Machine-learning estimates, not calculations

ML-predicted r²SCAN+rVV10 predicts that R3m NiS(02-21) deposited on P6/mmm YSi2(10-10) has an ideal work of separation (W_sep) of 1.83 J/m2.
ML-predicted r²SCAN+rVV10 gives Ibam Ti6Ge5(011) on Pnma SnSe(100) (remark: this method failed a lab check: work of separation) an ideal work of separation (W_sep) of 1.77 J/m2.
ML-predicted r²SCAN+rVV10 gives P63/mcm Hf5Ge3(0001) deposited on Fm-3m Rh(111) an ideal work of separation (W_sep) of 4.45 J/m2.
ML-predicted r²SCAN+rVV10 predicts that P-3m1 MgBr2(0001) deposited on P42/mnm MgSb2O6(001) has an ideal work of separation (W_sep) of 0.26 J/m2.
ML-predicted r²SCAN+rVV10 gives Fm-3m Co(111) deposited on F-43m GaSb(100) (remark: this method failed a lab check: work of separation) an ideal work of separation (W_sep) of 2.2 J/m2.
ML-predicted r²SCAN+rVV10 gives C2/c Ba2ZnO3(001) deposited on I-42d CdGeAs2(100) an ideal work of separation (W_sep) of 1.13 J/m2.
ML-predicted r²SCAN+rVV10 gives P42/mnm RuO2(101) deposited on Immm Nb3B4(001) an ideal work of separation (W_sep) of 4.43 J/m2.
ML-predicted r²SCAN+rVV10 gives P6/mmm NbB2(0001) on P4/mcc NbTe4(111) an ideal work of separation (W_sep) of 2.86 J/m2.
ML-predicted r²SCAN+rVV10 gives I41/amd WB(112) on I4/mmm Ca4P2O(001) (remark: this method failed a lab check: work of separation) an ideal work of separation (W_sep) of 1.7 J/m2.
ML-predicted r²SCAN+rVV10 gives Pm-3m LaMg(110) deposited on F-43m ZnSe(110) (remark: this method failed a lab check: work of separation) an ideal work of separation (W_sep) of 1.71 J/m2.
ML-predicted r²SCAN+rVV10 predicts that C2/m CuAl(001) on F-43m TiNiSn(110) (remark: this method failed a lab check: work of separation) has an ideal work of separation (W_sep) of 2.83 J/m2.
ML-predicted r²SCAN+rVV10 gives R-3m NaRhO2(0001) on P63/mmc K3Bi(10-10) an ideal work of separation (W_sep) of 1.03 J/m2.